# Neural-network predictions for possibly hypothetical materials

At the ML-r2SCAN+rVV10 level, the Ga(010)/SrF2(111) interface (remark: this method failed a lab check) shows a work of separation of 0.32 J/m².

According to ML-r2SCAN, orthorhombic GeO (germanous oxide) (#59) has a mean electron mass of 0.40 electron masses.